Machine-learning estimates, not calculations

Cu₃Sn(021) on top of CoSn(10-10) by ML-estimated r2SCAN+rVV10 → interface separation energy 2.7 J m-2
W₂C(101) on top of Pt₃Te₄(0001) by ML-estimated r2SCAN+rVV10 → interface separation energy 2.27 J m-2